Crystal  Symmetry  Method  Electron band mass [m0]
PdHf<sub>2</sub>O<sub>6</sub>  P-31c  ML-DFT (r2SCAN)  1.77
Bi<sub>2</sub>Ir<sub>3</sub>Pt<sub>3</sub>I<sub>2</sub>Br<sub>21</sub>  P-1  ML-r2SCAN+rVV10  2.49
LiAgHg<sub>2</sub>Br<sub>6</sub>  R-3  ML-r2SCAN+rVV10  0.34
Ga2ReBr6  P-31m  ML-r2SCAN+rVV10  4.4